According to ML-r2SCAN meta-GGA, BAs2Pt12C in R3, No. 146 has a formation energy with spin-orbit coupling of -0.04 eV/atom.
At the ML-r2SCAN meta-GGA level, Ti2Zn8Cu4RuRh in R-3m shows a unscreened plasma energy of free electrons of 3.33 eV.
According to ML-r²SCAN with HSE06 band edges, Ta_Cu in CuAl3P2Se2 in P-4m2, No. 115 (Δμ at the growth limit of lowest defect ΔH_f) (remark: further charges may be stable) has a formation energy with Fermi level at valence band top (charge 0) of 3.86 eV.
According to ML-r2SCAN meta-GGA, Lu4RhSe2Te in P2/m, No. 10 has a resistivity times mean free path along best axis of 19.3 ×10⁻¹⁶ Ω m².
At the ML-r²SCAN+rVV10 level, CsMo2O6F in C2, No. 5 shows a net magnetic moment of 0.000 μB per atom.
According to ML-r²SCAN shifted to the HSE06 gap, Mg2Al2O5 in Pbam has an onset of direct absorption at 10 per μm of 7.56 eV.
At the ML-r²SCAN with HSE06 band edges level, Sr_Ag in Na2BaAg2Sb2 in R-3m, No. 166 (Δμ at the growth limit of lowest defect ΔH_f) (remark: further charges may be stable) shows a formation energy with Fermi level at valence band top (charge 0) of 1.87 eV.
According to ML-r2SCAN meta-GGA, neutral V_N in NiWN2 in P63/mmc, No. 194 has a change of the net moment by a vacancy of 0.901 μB.